Surrogate-model predictions

With ML-predicted r2SCAN+rVV10, we obtain for the tetragonal Nb$_4$O$_5$(201)/hexagonal YB$_2$(10$\bar{1}$0) interface a W$_{sep}$ of 3.3 J/m².

Calculations on the cubic Ir(100)/cubic CsPbBr$_3$(100) interface with ML-predicted r2SCAN+rVV10 (remark: this method failed a lab check: work of separation) yield a W$_{sep}$ of 1 J/m².

Calculations on the cubic Th(111)/orthorhombic Fe$_3$C(110) interface with ML-predicted r2SCAN+rVV10 yield a W$_{sep}$ of 3.4 J/m².

Calculations on a film of Cu(001) on V-terminated SrVO$_3$(001) with ML-predicted r2SCAN+rVV10 (remark: this method has passed no lab check, and failed one on pairs that react) yield a W$_{sep}$ of 1.4 J/m².

With ML-predicted r2SCAN+rVV10, we obtain for the cubic RbCaF$_3$(110)/hexagonal BeO(10$\bar{1}$0) interface a W$_{sep}$ of 0.9 J/m².

Calculations on Pm-3n Nb3Sn(110) on Fd-3m Gd2Sn2O7(110) with ML-predicted r2SCAN+rVV10 (remark: this method failed a lab check: work of separation) yield a W$_{sep}$ of 2.8 J/m².

With ML-predicted r2SCAN+rVV10, we obtain for Sc(0001) on LaGaO3(010) (orthorhombic perovskite structure) (remark: this method failed a lab check: a work of adhesion's change between two substrates) a W$_{sep}$ of 4.8 J/m².

With ML-predicted r2SCAN+rVV10, we obtain for the cubic MgAu(100)/tetragonal Ta$_3$B$_2$(111) interface a W$_{sep}$ of 3.1 J/m².

Calculations on the cubic Yb(100)/cubic NaH(100) interface with ML-predicted r2SCAN+rVV10 (remark: this method failed a lab check: work of separation) yield a W$_{sep}$ of 0.6 J/m².

Calculations on the tetragonal CdZnTe$_2$(112) [zincblende (110)]/rhombohedral RbErS$_2$(10$\bar{1}$4) interface with ML-predicted r2SCAN+rVV10 yield a W$_{sep}$ of 0.4 J/m².

With ML-predicted r2SCAN+rVV10, we obtain for a film of Co(0001) on Mo$_2$C(110) (remark: this method has passed no lab check, and failed one on pairs that react) a W$_{sep}$ of 3.9 J/m².

Calculations on Pm-3m Ti3AlC(100) on Pm-3m MgPd(110) with ML-predicted r2SCAN+rVV10 yield a W$_{sep}$ of 2.6 J/m².

Calculations on the orthorhombic ScSi(010)/cubic Fe$_3$Al(110) interface with ML-predicted r2SCAN+rVV10 yield a W$_{sep}$ of 2.9 J/m².

With ML-predicted r2SCAN+rVV10, we obtain for the cubic Cs$_2$PbCl$_6$(100)/rhombohedral KLaO$_2$(10$\bar{1}$4) interface a W$_{sep}$ of 0.4 J/m².

With ML-predicted r2SCAN+rVV10, we obtain for the cubic Sc$_3$InN(111)/hexagonal Mo$_2$GaC(0001) interface a W$_{sep}$ of 4.7 J/m².

Calculations on the tetragonal Mo$_2$N(001)/cubic ScS(100) interface with ML-predicted r2SCAN+rVV10 yield a W$_{sep}$ of 1.5 J/m².

Calculations on a film of Zr(0001) on LaAlO$_3$(10$\bar{1}$0) with ML-predicted r2SCAN+rVV10 (remark: this method failed a lab check: a work of adhesion's change between two substrates) yield a W$_{sep}$ of 2.5 J/m².

With ML-predicted r2SCAN+rVV10, we obtain for the hexagonal YbSi$_2$(10$\bar{1}$1)/cubic AuZn(111) interface a W$_{sep}$ of 1.9 J/m².

With ML-predicted r2SCAN+rVV10, we obtain for the monoclinic Pd$_5$B$_2$(100)/tetragonal Ta$_2$Ni(110) interface a W$_{sep}$ of 4.5 J/m².

Calculations on Fm-3m Rh(100) on Fm-3m RbCl(100) with ML-predicted r2SCAN+rVV10 (remark: this method failed a lab check: work of separation) yield a W$_{sep}$ of 0.5 J/m².

With ML-predicted r2SCAN+rVV10, we obtain for P63/mmc PtSn(10-10) on I41md NbP(001) a W$_{sep}$ of 2.9 J/m².

Calculations on Fm-3m NbN(100) on Fmmm Cs2P3(111) with ML-predicted r2SCAN+rVV10 (remark: this method failed a lab check: work of separation) yield a W$_{sep}$ of 0.7 J/m².

Calculations on a film of Pb(111) on PbO(001) with ML-predicted r2SCAN+rVV10 (remark: this method failed a lab check: a work of adhesion's change between two substrates) yield a W$_{sep}$ of 0.4 J/m².

With ML-predicted r2SCAN+rVV10, we obtain for the orthorhombic HfSi(001)/rhombohedral RbSmO$_2$(0001) interface (remark: this method failed a lab check: work of separation) a W$_{sep}$ of 0.3 J/m².